ML estimates:

With ML-r²SCAN, we obtain for La24Ga8Ir3Pd21 [F-43m, #216] a reflectivity at 650 nm of 53.1 %. Calculations on OsPb2Br5Cl7 [P2_1/c, #14] with ML-r2SCAN+rVV10 yield a cohesive energy of 2.87 eV per atom. With ML-r²SCAN, we obtain for ordered Cd0.5Zn0.5Se0.5S0.5 [Pmn2_1, #31] a magnetization M of 0.000 Bohr magnetons per atom. With ML-r2SCAN+U shifted to the HSE06 gap, we obtain for Ag2MoO5 [C2/c, #15] an estimated absorption onset energy minus bandgap of 0.055 eV. Calculations on LiSr3OsO6 [R-3c] with ML-r2SCANh yield a lowest energy among non-FM spin configurations, referenced to FM of -25 meV per magnetic atom. Calculations on ScIrPdGa2 [P4/nmm] with ML-r²SCAN yield a solar absorptance of an opaque sample of 38.2 %. With ML-r2SCAN+U, we obtain for ScV2O6 [C2/m, #12] an elastic stiffness constant C66 of 43.8 GPa. With ML-r2SCAN with HSE06 band edges, we obtain for a B_O center in barium antimonate (BaSb2O6) [P-31m, #162] (under the most favorable growth conditions for the defect) (remark: further charges may be stable) an energy of formation for net charge -1 with the electron chemical potential at the VBM of 9.35 eV. With ML-r2SCAN+U and HSE06, we obtain for Cu3Sc4V6O24 [P1, #1] a magnitude of the hydrostatic piezoelectric strain constant of 1.43 pC/N. With ML-r²SCAN, we obtain for Ga3Se2 [C2/c, #15] a reflectivity at 650 nm of 42.3 %. With ML-r²SCAN, we obtain for Y2NiCu2 [P4/mbm] an average interband ε₂ between 800 and 2500 nm of 41.6. Calculations on Ca2ZrTe4 [Pbam, #55] with ML-r2SCAN+rVV10 yield a zero-point vibrational energy (ZPVE) of 21.4 meV per atom. With ML-r2SCAN+rVV10 shifted to the HSE06 gap, we obtain for RbAuTe [Cmce] an energy at which direct absorption first reaches 1 per micrometre of 2.40 eV. With ML-r2SCAN+U, we obtain for Fe3O3(OH)3·H2O [P21] a first-order pressure coefficient of the electronic gap of -15 meV/GPa. With ML-r2SCAN+U shifted to the HSE06 gap, we obtain for InSnF7 [P2_1/c, #14] an index of refraction at 589 nm of 1.52. With ML-r²SCAN, we obtain for a V_Sc[0] center in Sc3Co2Ga9 [Immm, #71] (Sc-rich) a change in net magnetic moment of 0.01 μB.